Values estimated by a neural network for known or invented materials (not first-principles results):

| compound | space group | system | theory | remark | donor level (+1/0) above Ev [eV] |
|---|---|---|---|---|---|
| InS6YZn3 | R3 | In_Y | ML-r2SCAN with HSE06 band edges | further charges may be stable | 0.19 |
| PSScSe3 | P-1 | Mg_Sc | ML-HSE06 hybrid DFT | further charges may be stable | 0.33 |
| Al2Cd3P4 | C2/c | V_P | ML-r2SCAN with HSE06 band edges | further charges may be stable | 1.06 |
| NbSe3 | P2_1/c | Br_Se | ML-r2SCAN+rVV10 with HSE06 band edges | further charges may be stable | 0.31 |
| CsNb3O6 | R-3 | O vacancy | ML-DD-RSH-CAM | further charges may be stable | 0.80 |
| AgBiS2 | R-3m | Gd on Ag's site | ML-HSE06 hybrid DFT | further charges may be stable; 4f levels left out | 1.11 |
| NbO4Y | I4_1/a | Zr_Y | ML-r2SCAN with HSE06 band edges | further charges may be stable | 4.43 |
| B3Cu3S18Sb4Zn6 | P4mm | H_i | ML-r2SCAN with HSE06 band edges | further charges may be stable | 1.18 |
| DyRbS2 | R-3m | F_S | ML-HSE06 hybrid DFT | further charges may be stable; 4f levels left out | 3.19 |
| FeSbSe | P2_1/c | H_i | ML-r2SCAN with HSE06 band edges | further charges may be stable | 0.90 |
| AsBO5Sr | P3_121 | V_O | ML-DD-RSH-CAM | further charges may be stable | 3.91 |
| BaO2Zn | P3_121 | F_O | ML-r2SCAN with HSE06 band edges | further charges may be stable | 3.63 |
| Cu18Ga8GdIn9O36 | P1 | V_Gd | ML-DD-RSH-CAM | further charges may be stable | 0.82 |
| GeSi2 | Imma | Ge_Si | ML-r2SCAN with HSE06 band edges | further charges may be stable | 0.01 |
| BaO6Sb2 | P-31m | Sn_Sb | ML-r2SCAN with HSE06 band edges | further charges may be stable | 0.83 |
| Ag2CdS3SeSn | Cm | Sr_Ag | ML-r2SCAN+rVV10 with HSE06 band edges | further charges may be stable | 1.09 |